Machine-learning estimates, not calculations

According to ML-predicted r2SCAN+rVV10, LaRu$_2$ (110)/LiO (11$\bar{2}$0) (remark: this method failed a lab check: work of separation) has a work of separation of 4.99 J m⁻².
At the ML-predicted r2SCAN+rVV10 level, C2/m Nb6C5(021) on Fm-3m Rh(111) shows a work of separation of 3.99 J m⁻².
According to ML-predicted r2SCAN+rVV10, P213 PtAl(111) on P3221 CaIr2P2(0001) (remark: this method failed a lab check: work of separation) has a work of separation of 2.89 J m⁻².
At the ML-predicted r2SCAN+rVV10 level, Pnma YAlO3(100) on F-43m BP(110) shows a work of separation of 1.53 J m⁻².
According to ML-predicted r2SCAN+rVV10, IrGe (011)/MoN (10$\bar{1}$1) has a work of separation of 3.22 J m⁻².
According to ML-predicted r2SCAN+rVV10, CrO$_2$ (110)/TiAl (001) has a work of separation of 5.37 J m⁻².
According to ML-predicted r2SCAN+rVV10, Zr$_3$AlN (001)/FeSi (100) (remark: this method failed a lab check: work of separation) has a work of separation of 3.9 J m⁻².
At the ML-predicted r2SCAN+rVV10 level, ScB$_{12}$ (111)/KNdTe$_2$ (0001) (remark: this method failed a lab check: work of separation) shows a work of separation of 0.64 J m⁻².